Machine-learning estimates, not calculations

compound, symmetry, case, method, remark, result
A-La2O3, -, Al-on-La substitution next to an interstitial Co atom, ML-predicted HSE06, shallow levels aren't counted, (+2/+1) level measured from the valence band maximum 2.53 eV
HfO2, Pca21, "Re migration by the interstitial mechanism, polar orthorhombic, charge +2", ML-HSE06, -, migration enthalpy 2.98 eV